Estimated by a model fitted to DFT

- Fd-3m LaMg2(100) on Pm-3m ZrRh3(100): ML-predicted r2SCAN+rVV10 work of separation 3.8 J/m²
- InS(010)/cubic ZnS(110): ML-predicted r2SCAN+rVV10 work of separation 0.9 J/m²
- bcc W(110)/LiH(100): ML-predicted r2SCAN+rVV10 (remark: this method failed a lab check: work of separation) work of separation 1.3 J/m²
- B13C2(0001)/Pt(110): ML-predicted r2SCAN+rVV10 work of separation 4.5 J/m²
- P21/m ZrSe3(001) on Pm-3m CsPbF3(100): ML-predicted r2SCAN+rVV10 work of separation 0.3 J/m²
- Sr3SiO(010)/Ba3SiO5(001): ML-predicted r2SCAN+rVV10 work of separation 2.1 J/m²
- LaZn(110)/ScAs(100): ML-predicted r2SCAN+rVV10 work of separation 1.5 J/m²
- orthorhombic SrZrO3(010)/SrMg2Bi2(0001): ML-predicted r2SCAN+rVV10 work of separation 1.2 J/m²
- P41212 TeO2(101) on P-31m Li2ZrF6(10-10): ML-predicted r2SCAN+rVV10 work of separation 0.4 J/m²
- CoB(001)/HfTe5(010): ML-predicted r2SCAN+rVV10 work of separation 1.1 J/m²
- RuO2(101)/Ca2PI(0001): ML-predicted r2SCAN+rVV10 (remark: this method failed a lab check: work of separation) work of separation 0.4 J/m²
- Ni(001)/LiYF4(112) interface: ML-predicted r2SCAN+rVV10 (remark: this method failed a lab check: a work of adhesion's change between two substrates) work of separation 0.7 J/m²